Within ML-hybrid DFT (HSE06), the (13-1) surface of NaSrAlTiO5 (C2) (from the bulk band edges) is found to have a VBM depth below vacuum of 6.8 eV.

amorphous Si25Ga75 was studied in ML-r2SCAN+D3 (remark: a learned potential made the glass), where its estimated bandgap without tail states equals 1.8 eV.